Estimated by a model fitted to DFT

ML-predicted r2SCAN+rVV10 gives Cu2CdSnS4(001) on SrTiO3(100) a separation work of 0.83 J/m2.
ML-predicted r2SCAN+rVV10 gives CaAl4O7(100) on Ge(111) a separation work of 0.75 J/m2.
ML-predicted r2SCAN+rVV10 gives LuS(100) on zinc-blende BN(111)B (remark: this method failed a lab check: work of separation) a separation work of 2.46 J/m2.
ML-predicted r2SCAN+rVV10 gives R-3 CaSnO3(10-14) on I4/mmm BaO2(001) a separation work of 0.63 J/m2.
ML-predicted r2SCAN+rVV10 predicts that I4/mcm Fe2B(101) on I-42d AgAlS2(101) (remark: this method failed a lab check: work of separation) has a separation work of 1.48 J/m2.
ML-predicted r2SCAN+rVV10 gives Y2BiO2(101) on LiNbO2(0001) (remark: this method failed a lab check: work of separation) a separation work of 1.39 J/m2.
ML-predicted r2SCAN+rVV10 predicts that ZrRu(100) on Nb4N5(001) has a separation work of 3.49 J/m2.
ML-predicted r2SCAN+rVV10 predicts that Cmcm TiSi2(021) on Pm-3m TiRu(110) has a separation work of 3.99 J/m2.
ML-predicted r2SCAN+rVV10 gives a film of Pd(111) on rock salt-type NaCl(110) (remark: this method failed a lab check: a work of adhesion's change between two substrates) an ideal work of separation (W_sep) of 0.73 J/m2.
ML-predicted r2SCAN+rVV10 predicts that Ta2Si(112) on SrAg5(0001) has a separation work of 2.61 J/m2.
ML-predicted r2SCAN+rVV10 predicts that P-6m2 NbN(10-10) on Fm-3m Xe(110) (remark: this method failed a lab check: work of separation) has a separation work of 0.23 J/m2.
ML-predicted r2SCAN+rVV10 gives CuAl2(110) on PdTe(10-11) a separation work of 2 J/m2.
ML-predicted r2SCAN+rVV10 gives I4/mcm Co2B(101) on P63/mmc ScTe(10-10) a separation work of 1.73 J/m2.
ML-predicted r2SCAN+rVV10 predicts that TiAl(001) on Sb2Te(0001) has a separation work of 2.67 J/m2.
ML-predicted r2SCAN+rVV10 predicts that Pt(111) on K(110) has a separation work of 1.7 J/m2.
ML-predicted r2SCAN+rVV10 gives Fm-3m Rh(111) on P-3m1 SrMg2Bi2(10-11) (remark: this method failed a lab check: work of separation) a separation work of 1.94 J/m2.
ML-predicted r2SCAN+rVV10 predicts that P63/mmc TaS2(0001) on I222 Ag2BaSnS4(001) (remark: this method failed a lab check: work of separation) has a separation work of 0.3 J/m2.
ML-predicted r2SCAN+rVV10 predicts that Nb3Ge(100) on Cu2ZnSiTe4(001) (remark: this method failed a lab check: work of separation) has a separation work of 2.26 J/m2.
ML-predicted r2SCAN+rVV10 gives P4/mbm Nb3B2(100) on Fd-3m Si(110) (remark: this method failed a lab check: work of separation) a separation work of 3.87 J/m2.
ML-predicted r2SCAN+rVV10 gives MgNb2O6(100) on WSe2(0001) a separation work of 0.4 J/m2.
ML-predicted r2SCAN+rVV10 predicts that Fm-3m Rh(111) on Fd-3m Ti2C(111) has a separation work of 6.16 J/m2.
ML-predicted r2SCAN+rVV10 gives Na(110) on K3Bi(10-10) (remark: this method failed a lab check: work of separation) a separation work of 0.25 J/m2.
ML-predicted r2SCAN+rVV10 predicts that Ba2In2O5(100) on LiAlSi(100) has a separation work of 4.46 J/m2.
ML-predicted r2SCAN+rVV10 gives Pnma SrCaSn(100) on I41/amd TiO2(101) a separation work of 1.28 J/m2.
ML-predicted r2SCAN+rVV10 gives Zr3O(10-11) on Pd7Se2(001) a separation work of 4.28 J/m2.
ML-predicted r2SCAN+rVV10 gives Co2Si(100) on Si(110) (remark: this method failed a lab check: work of separation) a separation work of 4.41 J/m2.
ML-predicted r2SCAN+rVV10 predicts that Rh(111) on TlInS2(0001) (remark: this method failed a lab check: work of separation) has a separation work of 0.92 J/m2.
ML-predicted r2SCAN+rVV10 predicts that P63/mmc MnTe(10-10) on P-3m1 SrMg2As2(10-11) has a separation work of 0.42 J/m2.
ML-predicted r2SCAN+rVV10 predicts that AgBr(110) on NaInSe2(10-14) has a separation work of 0.6 J/m2.
ML-predicted r2SCAN+rVV10 gives Mg(10-10) on Be(0001) a separation work of 1.75 J/m2.
ML-predicted r2SCAN+rVV10 gives CoAl(110) on PbTi3O7(001) (remark: this method failed a lab check: work of separation) a separation work of 1.42 J/m2.
ML-predicted r2SCAN+rVV10 gives CuInS2(110) on Sr2B2O5(001) a separation work of 1 J/m2.